Crystal & Symmetry & System & Theory & Ionization potential [eV] \\
\hline
Cu$_2$MgSiSeS$_3$ & Pmn2$_1$ & (010) facet & ML-r2SCAN meta-GGA & 5.20 \\
BaTiGeO$_5$ & C2/c & (10-1) facet & ML-r2SCAN meta-GGA & 6.36 \\
ZnSnNb$_2$O$_8$ & Cmcm & (001) facet & ML-r2SCAN meta-GGA & 7.12 \\
Re2AsS4I2 & P-1 & (001) surface & ML-r²SCAN+rVV10 & 5.78 \\
KNaAuP & P2$_1$/m & (102) facet & ML-r²SCAN+rVV10 & 2.62 \\
KAlO$_2$ & C2/c & (001) facet & ML-r²SCAN+rVV10 & 4.86 \\
Li$_3$In$_2$GaTe$_6$ & I-42d & (103) facet & ML-r2SCAN meta-GGA & 5.55 \\
AlCd8Ga7P8Se8 & P-1 & (100) surface & ML-r2SCAN meta-GGA & 5.66 \\
Sr2MnInS5 & P21 & (001) surface & ML-r²SCAN+rVV10 & 5.64 \\
Lu2BaO4 & I4/mmm & (103) surface & ML-r²SCAN+U+rVV10 & 4.56 \\
Lu$_3$CrO$_6$ & Ibca & (111) facet & ML-r²SCAN+U & 4.91 \\
NaLaTa$_2$O$_7$ & Cmc2$_1$ & (010) facet & ML-r2SCAN meta-GGA & 6.31 \\